Properties predicted by machine learning.

At the ML-DFT-r2SCAN level, Zn5CuPd2Pt12 (#59) shows a reflectance at a wavelength of 450 nm of 60.9 %.
According to ML-DFT-r2SCAN, SrRh2Zn3 (#191) has a reflectance at a wavelength of 450 nm of 46.2 %.